Learned estimates of DFT results for known or invented materials (not first-principles results):

When K2S3(110) with a LiBr(100) overlayer, fit 2 is calculated with ML-r²SCAN+rVV10 with HSE06 band edges, the barrier height for holes going from LiBr to K2S3 is -2.2 eV.